omega-hafnium, isolated Zn solute atom by ML-r²SCAN -> enthalpy of solution from the pure element 0.07 eV